1. magnesium chromium sulfide MgCr5S8 (I-4m2, No. 119), (001) slab, from the bulk band edges: ML-DFT-HSE06 VBM depth below vacuum 6.2 eV
2. VO5C (Pna21, No. 33), (100) slab, from the bulk band edges: ML-r2SCAN+U VBM depth below vacuum 8.3 eV
3. Y2Te2S (C2/m), (001) surface, from the bulk band edges: ML-DFT-r2SCAN VBM depth below vacuum 5.4 eV
4. CdSiP2 (Pna21, No. 33), (010) slab, from the bulk band edges: ML-DFT-HSE06 VBM depth below vacuum 5.8 eV
5. strontium tin oxide Sr4Sn3O10 (Cmce, No. 64), (010) slab, from the bulk band edges: ML-DFT-HSE06 VBM depth below vacuum 5.5 eV
6. SrSb2Te4 (R-3m, No. 166), (10-14) slab, from the bulk band edges: ML-DFT-HSE06 VBM depth below vacuum 4.6 eV
7. silver ruthenium fluoride AgRuF6 (R-3, No. 148), (11-20) slab, from the bulk band edges: ML-DFT-HSE06 VBM depth below vacuum 8.9 eV
8. nickel tungsten oxide Ni6WO9 (R-3, No. 148), (11-20) slab, from the bulk band edges: ML-DFT-r2SCAN VBM depth below vacuum 5.8 eV